Properties predicted by machine learning for possibly hypothetical materials:

ML-DFT (r2SCAN) predicts that a neutral vacancy on the O sublattice in Sc3LaO6 [Cmc2_1, no. 36] (O-rich growth conditions) has an E_f of 6.43 eV. ML-DFT (r2SCAN) gives Ti5O2 [P6/mmm, no. 191] a modulus of elasticity in shear of 106 GPa. ML-DFT (r2SCAN) gives CaMgHgH4 [P2_13, no. 198] a static k value of 17.3. ML-hybrid DFT (HSE06) predicts that Mg2MnZn2Se5 [I-4m2] has a high-frequency dielectric constant of 5.13. ML-r2SCAN with hybrid band edges predicts that Hf0.5Be0.5O1.29N0.14/3C-SiC (remark: a learned potential made the glass; this method failed a lab check) has a conduction band offset (Hf0.5Be0.5O1.29N0.14 minus 3C-SiC) of 2.55 eV. ML-DFT (r2SCAN) gives Zr15MoO6N18(11-1) surface [C2/c, no. 15] an ionization energy of 5.24 eV. ML-HSE06 with spin–orbit coupling gives the interface of In0.125Ga0.875As0.125Sb0.875 with ZnxCd1−xSe (x = 0.5) on a (001) InP substrate (remark: this method failed a lab check) a conduction band lineup (Zn0.5Cd0.5Se measured from In0.125Ga0.875As0.125Sb0.875) of -0.43 eV. ML-DFT (r2SCAN) predicts that Y3ZnAl3Sn2 [P-62m, no. 189] has a Drude plasma frequency of 3.16 eV.